| Compound | Space group | System | Theory | Result |
|---|---|---|---|---|
| CuAg$_3$Si$_2$Se$_6$ | No. 3 | temperature: 300 | ML-r²SCAN+rVV10 | mean lattice thermal conductivity with one isotope of each element at 300 K by the Boltzmann equation in r2SCAN 0.3 W/(m K) |
| Al$_5$AgSe$_8$ | No. 111 | absolute temperature 300 K | ML-r²SCAN+rVV10 | isotopically pure lattice thermal conductivity 2.8 W/(m K) |
| IrReSi$_3$ | No. 60 | absolute temperature 300 K | ML-r2SCAN | isotopically pure lattice thermal conductivity 5 W/(m K) |
| Al$_2$CaS$_3$ | No. 12 | absolute temperature 300 K | ML-r2SCAN | isotopically pure lattice thermal conductivity 6 W/(m K) |
| SnMgLi$_2$Te$_4$ | No. 121 | - | ML-r2SCAN | mean lattice thermal conductivity with one isotope of each element at 300 K by the Boltzmann equation in r2SCAN 5 W/(m K) |
| Ti$_5$Zr$_3$O$_{16}$ | No. 65 | temperature: 300 | ML-r2SCAN | mean lattice thermal conductivity with one isotope of each element at 300 K by the Boltzmann equation in r2SCAN 3.1 W/(m K) |
| Sn2AlO3F | R32 | - | ML-r2SCAN | mean lattice thermal conductivity with one isotope of each element at 300 K by the Boltzmann equation in r2SCAN 5 W/(m K) |
| SrCs$_2$P$_4$O$_{12}$ | No. 82 | absolute temperature 300 K | ML-r2SCAN | isotopically pure lattice thermal conductivity 0.9 W/(m K) |
| Os$_2$MgO$_6$ | No. 136 | - | ML-r2SCAN | mean lattice thermal conductivity with one isotope of each element at 300 K by the Boltzmann equation in r2SCAN 24 W/(m K) |
| CoSc$_3$O$_6$ | No. 148 | temperature: 300 | ML-r2SCAN | mean lattice thermal conductivity with one isotope of each element at 300 K by the Boltzmann equation in r2SCAN 20 W/(m K) |
| Zr$_2$ScMgO$_5$N | No. 1 | - | ML-r2SCAN | mean lattice thermal conductivity with one isotope of each element at 300 K by the Boltzmann equation in r2SCAN 8 W/(m K) |
| Li4ZrSe2O2 | P21 | - | ML-r2SCAN | mean lattice thermal conductivity with one isotope of each element at 300 K by the Boltzmann equation in r2SCAN 2.9 W/(m K) |
| Mo$_2$BiCrO$_6$ | No. 14 | absolute temperature 300 K | ML-r²SCAN+U | isotopically pure lattice thermal conductivity 5 W/(m K) |
| K2RuF8 | Pm | at 300 K | ML-r2SCAN | isotopically pure lattice thermal conductivity 0.6 W/(m K) |
| BeGe$_2$P$_2$ | No. 5 | - | ML-r2SCAN | mean lattice thermal conductivity with one isotope of each element at 300 K by the Boltzmann equation in r2SCAN 46 W/(m K) |
| Cd$_2$Ti$_2$Mg$_3$HfO$_{11}$ | No. 2 | - | ML-r2SCAN | mean lattice thermal conductivity with one isotope of each element at 300 K by the Boltzmann equation in r2SCAN 4 W/(m K) |
| MgBaP$_4$ | No. 26 | temperature: 300 | ML-r²SCAN+rVV10 | mean lattice thermal conductivity with one isotope of each element at 300 K by the Boltzmann equation in r2SCAN 2.4 W/(m K) |
| FrAuPo | Pmma | - | ML-r2SCAN | mean lattice thermal conductivity with one isotope of each element at 300 K by the Boltzmann equation in r2SCAN 0.3 W/(m K) |
| NaLiEu2As8O24 | C2/c | at 300 K | ML-r2SCAN | isotopically pure lattice thermal conductivity 2.1 W/(m K) |
| ZrMo2O8 | C2/m | - | ML-r²SCAN+rVV10 | mean lattice thermal conductivity with one isotope of each element at 300 K by the Boltzmann equation in r2SCAN 2.3 W/(m K) |
| CuAgBaSe$_2$ | No. 62 | absolute temperature 300 K | ML-r2SCAN | isotopically pure lattice thermal conductivity 0.6 W/(m K) |
| Cr(OH)Cl2 | C2/c | at 300 K | ML-r²SCAN+U | isotopically pure lattice thermal conductivity 7 W/(m K) |
| SrGe2O4 | P21/c | at 300 K | ML-r2SCAN | isotopically pure lattice thermal conductivity 2.6 W/(m K) |
| MgNiO2 | C2/m | at 300 K | ML-r²SCAN+U | isotopically pure lattice thermal conductivity 29 W/(m K) |